Surrogate-model predictions

Compound & Space group & Case & Theory & Remark & Result \\
\hline
cubic indium oxide & - & Mn–Cu complex (MnIn–CuIn) & ML-predicted HSE06 hybrid DFT & - & association energy (positive means attraction) for (Cu$_{In}$-Mn$_{In}$)$^{0}$ formed from Cu$_{In}^{-}$ + Mn$_{In}^{+}$ 0.83 eV \\
tetragonal SrTiO3 & I4/mcm & C on O's site next to Sn on Ti's site & ML-estimated HSE06 hybrid DFT & shallow levels aren't counted & charge-state transition level (0/-) referenced to the VBM 2.7 eV \\
alpha-alumina & R$\bar{3}$c & Sr–Ga complex (SrAl–GaAl) & ML-predicted HSE06 hybrid DFT & shallow levels aren't counted & charge-state transition level (0/-) referenced to the VBM 1.22 eV \\
tungstenite (tungsten disulfide) & P6$_{3}$/mmc & Te–Mg complex (TeS–MgW) & surrogate HSE06 hybrid DFT & shallow levels aren't counted & charge-state transition level (0/-) referenced to the VBM 0.55 eV \\
cubic zinc sulfide & - & Na–As complex (NaZn–AsZn) & ML-HSE06 hybrid DFT & shallow levels aren't counted & charge-state transition level (0/-) referenced to the VBM 2.6 eV \\
wurtzite aluminum nitride & - & Co–Mo complex (Co$_{i}$–Mo$_{Al}$) & surrogate HSE06 hybrid DFT & - & association energy (positive means attraction) for (Mo$_{Al}$-Co$_{i}$)$^{+}$ formed from Mo$_{Al}^{0}$ + Co$_{i}^{+}$ 0.73 eV \\
monoclinic hafnium oxide & - & Hf–W complex (Hf$_{i}$–W$_{Hf}$) & ML-estimated HSE06 hybrid DFT & - & association energy (positive means attraction) for (W$_{Hf}$-Hf$_{i}$)$^{4+}$ formed from W$_{Hf}^{+}$ + Hf$_{i}^{3+}$ 0.55 eV \\
zinc-blende gallium arsenide & - & F–Mo complex (F$_{i}$–Mo$_{Ga}$) & ML-estimated HSE06 hybrid DFT & - & association energy (positive means attraction) for neutral pair from neutral constituents 1.25 eV \\